Machine-learning estimates, not calculations

ML-estimated r2SCAN+rVV10 run on cubic Fe(100)/antifluorite Ir2P(111) interface finished: work of separation W_sep = 3.73 J/m²
ML-estimated r2SCAN+rVV10 run on H-phase Ti2AlN(0001)/cubic GaSb(111)B interface (remark: this method failed a lab check: work of separation) finished: work of separation W_sep = 3.62 J/m²
ML-estimated r2SCAN+rVV10 run on Cmc21 WP2(010) on P63/mmc Nd(0001) finished: work of separation W_sep = 2.93 J/m²
ML-estimated r2SCAN+rVV10 run on P63/mmc Hf(10-11) on P-6m2 MoP(10-11) finished: work of separation W_sep = 4.46 J/m²
ML-estimated r2SCAN+rVV10 run on cubic CoAl(110)/rhombohedral TlErS2(0001) interface (remark: this method failed a lab check: work of separation) finished: work of separation W_sep = 0.66 J/m²
ML-estimated r2SCAN+rVV10 run on tetragonal TiAl(001)/cubic RuS2(100) interface (remark: this method failed a lab check: work of separation) finished: work of separation W_sep = 4.58 J/m²
ML-estimated r2SCAN+rVV10 run on 3C-Ag(111)/wurtzite CuI(0001)B interface (remark: this method failed a lab check: work of separation) finished: work of separation W_sep = 0.37 J/m²
ML-estimated r2SCAN+rVV10 run on hexagonal CuS(0001)/tetragonal Nb3B2(100) interface finished: work of separation W_sep = 4.16 J/m²
ML-estimated r2SCAN+rVV10 run on C49 ZrSi2(010)/orthorhombic InBr(110) interface (remark: this method failed a lab check: work of separation) finished: work of separation W_sep = 1.26 J/m²
ML-estimated r2SCAN+rVV10 run on cubic LuMg(110)/rhombohedral LaAlO3(10-14) interface (remark: this method failed a lab check: work of separation) finished: work of separation W_sep = 2.51 J/m²
ML-estimated r2SCAN+rVV10 run on P-31m Ta2N(10-10) on Fm-3m CaTe(100) (remark: this method failed a lab check: work of separation) finished: work of separation W_sep = 1.29 J/m²
ML-estimated r2SCAN+rVV10 run on t-ZrO2(001)/cubic SrF2(111) interface finished: work of separation W_sep = 1.22 J/m²
ML-estimated r2SCAN+rVV10 run on orthorhombic ScAlN2(010) [wurtzite (10-10)]/cubic Rb2PtCl6(100) interface finished: work of separation W_sep = 0.69 J/m²
ML-estimated r2SCAN+rVV10 run on tetragonal NbTe4(111)/pyrite-type PdSb2(111) interface finished: work of separation W_sep = 1.6 J/m²
ML-estimated r2SCAN+rVV10 run on face-centered cubic Rh(100)/cubic LaPd3(110) interface finished: work of separation W_sep = 3.73 J/m²
ML-estimated r2SCAN+rVV10 run on Pa-3 CuS2(110) on I41/amd Mo2N(100) finished: work of separation W_sep = 2.84 J/m²
ML-estimated r2SCAN+rVV10 run on matlockite-type BaHCl(001)/tetragonal BiOF(001) interface finished: work of separation W_sep = 0.31 J/m²
ML-estimated r2SCAN+rVV10 run on Ca(111) coating on MgTiO3(10−14) (remark: this method failed a lab check: a work of adhesion's change between two substrates) finished: work of separation W_sep = 1.32 J/m²
ML-estimated r2SCAN+rVV10 run on hexagonal Si3N4(11-20)/hexagonal Al5C3N(0001) interface finished: work of separation W_sep = 1.11 J/m²
ML-estimated r2SCAN+rVV10 run on Pm-3m Pd3Sn(111) on Pm-3m CuAu3(110) finished: work of separation W_sep = 2.44 J/m²
ML-estimated r2SCAN+rVV10 run on Ir(001) coating on TiSi-terminated Ti5Si3(0001) (remark: this method has passed no lab check, and failed one on pairs that react) finished: work of separation W_sep = 5.4 J/m²
ML-estimated r2SCAN+rVV10 run on tetragonal Pd4Se(100)/cubic BaO(100) interface (remark: this method failed a lab check: work of separation) finished: work of separation W_sep = 1.44 J/m²
ML-estimated r2SCAN+rVV10 run on cubic LaRu2(100)/rhombohedral KLaO2(10-14) interface (remark: this method failed a lab check: work of separation) finished: work of separation W_sep = 1.63 J/m²
ML-estimated r2SCAN+rVV10 run on orthorhombic NiSi(111)/tetragonal ZrH2(112) interface finished: work of separation W_sep = 2.9 J/m²